Learned estimates of DFT results for known or invented materials (not first-principles results):

(ZrO2)0.521(SiO2)0.296(Al2O3)0.13(Ga2O3)0.053 glass; ML-r2SCAN+rVV10 (remark: a learned potential made the glass); mass per unit volume 4.2 g/cm³
Cd1 Hg1 Te2 in No. 156, gallium substituting for mercury (Ga_{Hg}); ML-HSE06 (remark: further charges may be stable); transition level ε(+1/0) measured from the VBM 0.6 eV
MnMo2O5 in C2/c; ML-HSE06; predicted bandgap energy 1.3 eV
Fe3Si(111) deposited on Ru(10-11), fit 3; ML-r2SCAN+rVV10 (remark: this method failed a lab check); interfacial work of separation 5.1 J/m2
C8H18Br3O5Pr in No. 2; ML-r2SCAN+rVV10; CBM effective mass 7 m_0
K2 Ni1 O2(100) slab in No. 60; ML-r2SCAN; ionization potential 2.6 eV
ZrO1.66N0.23 glass; ML-r2SCAN+rVV10 (remark: a learned potential made the glass); formation energy -3.4 eV atom⁻¹
ZnMg2N2 in Pnma, (210) surface; ML-BEEF-vdW, on RPBE's structures; S adsorption energy (BEEF-vdW) -1.1 eV
amorphous Li25Ge26S36Se13; ML-r2SCAN+rVV10 (remark: a learned potential made the glass); mass per unit volume 3.4 g/cm³
B2O3–Ta2O5 glass (80 mol% B2O3, 20 mol% Ta2O5); ML-r2SCAN with HSE06's shift (remark: a learned potential made the glass; this method failed a lab check); predicted Tauc gap energy ET 5.3 eV
Au5 Hf1 Nb1 Sb1 Ta4 in No. 5; ML-r2SCAN; E_form -0.2 eV atom⁻¹
Mg6Ag5 in Immm; ML-r2SCAN; predicted bandgap energy 0.0 eV
La4Rh3 on Si(111), with segregated C; ML-r2SCAN with HSE06 band edges (remark: this method failed a lab check); ΦBn 0.4 eV
Ba1 Pd1 Te1 in No. 194, nitrogen substituting for tellurium (N_{Te}); ML-r2SCAN with HSE06 band edges (remark: further charges may be stable); transition level ε(0/-1) measured from the VBM 0.2 eV
2L-NiCl2O8; ML-r2SCAN+rVV10 (remark: this method failed a lab check); work of adhesion 0.19 J/m2
Bi1 In3 Te2(110) slab in No. 139; an ML model of the study of adsorption in HSE06 (starting from r2SCAN's structures); adsorption energy E_ads of H at the HSE06 level 0.4 eV
Cr3 Mn3 Te8(10-11) slab in No. 166; ML-RPBE; E_ads(H) from RPBE 0.3 eV
Si12As23Sb24Te41 glass (at.%); ML-r2SCAN+D3 (remark: a learned potential made the glass); formation energy 0.1 eV atom⁻¹
Cu in Fm-3m, dilute Ru solute; ML-r2SCAN; dissolution energy from the elemental solute 1.1 eV
Cs3 N3 Re1(100) slab in No. 14; ML-r2SCAN; surface energy per unit area 0.2 J/m2
C1 Hf2 N4 in No. 164, niobium substituting for hafnium (Nb_{Hf}); ML-DD-RSH-CAM (remark: further charges may be stable); transition level ε(0/-1) measured from the VBM 3.3 eV
Ag1 Co3 In3 Ni4 Re2 in No. 19; ML-r2SCAN; bulk modulus K 169 GPa
Mg in Ru at 850 K; ML-r2SCAN; free energy of grain boundary segregation -0.6 eV
Cl3 Cr1 La3 O6 in No. 176; ML-r2SCAN; high-frequency dielectric constant 4.4